Calculated results with some random noise added

{"formula": "monoclinic HfO2", "sg": "P21/c", "case": "F at a site normally held by O directly beside one S atom in place of a host O atom", "xc": "approximate HSE06", "remark": "a level of F_O–S_O may be missing", "complex binding energy for total charge -1 [eV]": 0.58}